This document contains no calculations or measurements, only machine-learned estimates of what each named method would give. Some random noise has been added.

The estimated r2SCAN+rVV10 interfacial work of separation for Au(111) on baddeleyite-type ZrO2(001) with 1.3e15 atoms/cm² of Cl trapped beneath the film (remark: this method failed a lab check: a work of adhesion's change between two substrates) is 0.8 J/m².
For a layer of Sn(100) on a substrate of LaOBr(001) (matlockite structure) with Al at a dose of 2.9e14 cm^-2 sandwiched between them (remark: this method failed a lab check: a work of adhesion's change between two substrates), we find the estimated r2SCAN+rVV10 separation energy per unit area (after relaxation, impurity kept on the side that minimizes the energy) to be 0.24 J/m².
Applied to Cu(001) deposited over 1.1e15 F atoms per square centimetre on MgF2(110) (rutile structure) (remark: not checked against measurements), estimated r2SCAN gives the relaxed work of adhesion as 0.4 J/m2.
The estimated r2SCAN prediction for the interfacial work of separation (both surfaces relaxed, impurity retained by the one that binds it more strongly) of Pd(001) in contact with rutile-type SnO2(110) across an interface containing 1.0e15 F atoms per square centimetre (remark: not checked against measurements) is 1.20 J/m2.
Q: What is the estimated r2SCAN relaxed separation energy per unit area for Au(111) deposited over 9.5 O atoms per square nanometre on bixbyite-type Sc2O3(110) (remark: not checked against measurements)? A: 1.0 J/m2.
Entry for Rh(001) on X1 oxyorthosilicate-type La2SiO5(-101) with S at an areal density of 13.1 nm^-2 where the two meet (remark: this method failed a lab check: a work of adhesion's change between two substrates): estimated r2SCAN+rVV10 work of separation (relaxed, with the impurity staying on whichever surface gives the lower energy) = 0.53 J/m².
For ZrO2(210) (polar orthorhombic hafnia structure) coated with Sn(100), with a sheet density of 7.8e14 H atoms per cm² at the boundary (remark: not checked against measurements), the relaxed work of adhesion at the estimated r2SCAN level of theory is 0.2 J/m2.
The estimated r2SCAN+rVV10 functional places the work of adhesion (energy per area to part the interface into relaxed surfaces, leaving the impurity where the energy is lower) for Cr(110) on Fe2P-type Pd2Si(10-11) with N at a dose of 9.4e14 cm^-2 trapped beneath the film (remark: this method has passed no lab check, and failed one on pairs that react) at about 1.49 J/m².
Result for Cr(110) deposited over C at 10.1 atoms per nm² on baddeleyite-type ZrO2(111) (remark: this method failed a lab check: a work of adhesion's change between two substrates), estimated r2SCAN+rVV10 level, work of separation (relaxed, with the impurity staying on whichever surface gives the lower energy): 1.0 J/m².
